ML estimates for possibly hypothetical materials.

With ML-r2SCAN, we obtain for Zr2PtRu (P4/mmm) a plasma frequency of 5.58 eV.
Calculations on Cl on O's site in Ca(OH)2 (P-3m1) with ML-HSE06 (remark: further charges may be stable) yield a transition level above valence band (+1/0) of 4.95 eV.
Calculations on a neutral O vacancy in BaMo2O4 (Pnma) (O-rich) with ML-r2SCAN+U yield a defect formation energy of 5.32 eV.
With ML-r2SCAN+rVV10 with HSE06 band edges, we obtain for cubic GaAs (100) covered by cubic LaAlO3 (110) a valence offset (film less substrate) of -3.62 eV.
Calculations on cubic KZnF3 (100) on top of tetragonal Mo2B (211) with ML-r2SCAN+rVV10 (remark: this method failed a lab check) yield a work of separation of 1.45 J/m².
With ML-HSE06, we obtain for a (101)-oriented MnZnSe2 surface (I-42d) (from the bulk band edges) an ionization energy of 6.74 eV.
With ML-r2SCAN, we obtain for BiCO3 (Pnma) (remark: without LO-TO splitting) a top optical phonon of 1509 cm-1.
Calculations on ZnGeF6 (Fm-3m) with ML-HSE06 with spin-orbit coupling where it matters, over all directions yield a mean electron mass of 0.48 m_e.
Calculations on O diffusion via vacancies in Ti2RuO6 (P42/mnm) (ion charge: -2, path: the easiest) with ML-HSE06 on a learned potential's paths yield a migration barrier of 1.06 eV.
Calculations on the As (01-12)–GaS monolayer interface with ML-r2SCAN+rVV10 with HSE06 band edges (remark: this method failed a lab check) yield an electron barrier of 0.88 eV.
With ML-r2SCAN, we obtain for Re3Ru deposited on a-ZrO2, interfacial oxygen 2 nm⁻² (remark: a learned potential made the glass) a unrelaxed work of separation of 2.64 J/m².
Calculations on CoPd2H2 (R-3m) with ML-r2SCAN yield an energy of formation of 0.05 eV/atom.
Calculations on Cs2PdIn2 (Immm) with ML-r2SCAN yield a phonon-limited resistivity at 300 K of 69 μΩ cm.
With ML-r2SCAN+rVV10, we obtain for a neutral Se vacancy (V_Se) in Tl2SeBr6 (I4/m) (Se-rich) a defect formation energy of 2.90 eV.
With ML-r2SCAN+rVV10 with HSE06 band edges, we obtain for a film of cubic TaC (100) on orthorhombic As2SO6 (001) (remark: this method failed a lab check) an electron barrier of 1.46 eV.
With ML-r2SCAN+rVV10, we obtain for cubic TiN (100) on top of hexagonal LaCu2 (10-10) (remark: this method failed a lab check) a work of separation of 1.99 J/m².
Calculations on the InAlSb (81.25% In)–InAsP (93.75% P) heterointerface on In0.75Al0.25As(001) with ML-HSE06 with spin–orbit coupling (remark: this method failed a lab check) yield an electron barrier from the first layer into the second of -0.42 eV.
Calculations on Ca6FeSnIrO11 (P21/c) with ML-r2SCAN+U yield a bulk modulus of 132 GPa.
Calculations on HfZrOs2 (Fm-3m) with ML-r2SCAN yield an estimated band gap of 0.00 eV.
With ML-r2SCAN+rVV10, we obtain for a-Bi0.92Lu0.08O0.6N0.6 (remark: a learned potential made the glass) a Young's modulus of 45.7 GPa.
With ML-r2SCAN+rVV10 with HSE06 band edges, we obtain for a film of fcc Ag (100) on cubic PbSe (110) (remark: this method failed a lab check) an electron barrier of -0.25 eV.
Calculations on a-Ga10Ge11Te44Se35 with ML-r2SCAN+D3 (remark: a learned potential made the glass) yield a formation energy of -0.11 eV/atom.
With ML-DD-r2SCANH with spin-orbit coupling, we obtain for Rb3N2F9 (P321) an estimated band gap of 9.79 eV.
With ML-r2SCAN+rVV10 with HSE06 band edges, we obtain for an Al (001)/CaO (001) stack an electron barrier of 1.82 eV.
Calculations on Ra12H20C12Se3O3 (C2/c) with ML-r2SCAN+rVV10 yield a hole mass of 3.9 m_e.
With ML-r2SCAN+rVV10 with HSE06 band edges, we obtain for a film of D022 NbGa3 (001) on cubic TlBr (110) (remark: this method failed a lab check) an electron barrier of 0.01 eV.
Calculations on a Ba (110)/Sn-ended CaSnO3 (010) stack with ML-r2SCAN+rVV10 with HSE06 band edges yield an electron barrier of 0.17 eV.
Calculations on a (100)-oriented Cd2Si2SbP3 surface (C2) with ML-r2SCAN yield a surface energy of 0.80 J/m2.
With ML-r2SCAN, we obtain for a (10-10)-oriented RbAuGe3 surface (P-6) a surface energy of 0.43 J/m2.
Calculations on a (310)-oriented Zr3GeN surface (Cmcm) with ML-r2SCAN yield a work function of 3.67 eV.
Calculations on CsBeVS3 (C2221) with ML-r2SCAN yield a static permittivity of 9.3.
With ML-HSE06, we obtain for C14H26Cl8Cu2N4O2 (P-1) an electronic permittivity of 2.82.